Machine-learning estimates, not calculations

Compound  Symmetry  System  Method  Result
bulk 2H-WS2  -  Ta in interstitial configuration, q = +2  estimated HSE06  migration barrier 1.42 eV
TiO2  -  W_int in the +4 charge state, rutile  ML-HSE06  kinetic barrier to long-range diffusion 1.8 eV
hexagonal La2O3  -  Cu in interstitial configuration in charge state 0  ML-HSE06  rate-limiting migration barrier 0.45 eV
GaAs  F-43m  S migration by the interstitial mechanism, zinc-blende, charge -2  ML-estimated r2SCAN  rate-limiting migration barrier 1.06 eV
BAs  F-43m  Ge(i) in the +4 charge state, zinc-blende  estimated r2SCAN  migration barrier 2.65 eV
α-Al2O3  -  diffusing Ru interstitials carrying total charge +3  estimated r2SCAN  migration barrier 4.08 eV
SnO  P4/nmm  vanadium migration by the interstitial mechanism, tetragonal, charge +3  surrogate DFT-r2SCAN  migration barrier 0.85 eV
ZnS  -  substitutional Mo on the Zn sublattice diffusing with a Zn vacancy with charge -1, zinc-blende  ML-estimated HSE06  migration barrier 1.82 eV
ZrO2  P21/c  Mo on interstitial sites in charge state +1, monoclinic  ML-HSE06  migration barrier 2.71 eV
polar orthorhombic HfO2  -  interstitially diffusing Mn in charge state +2  estimated r2SCAN  migration energy 2.74 eV
GeO2  P42/mnm  interstitial Pt atom, q = 0, rutile  ML-r2SCAN  diffusion barrier 0.8 eV
zinc-blende AlAs  -  I(As) diffusing via V(As) [+3]  ML-HSE06  rate-limiting migration barrier 2.68 eV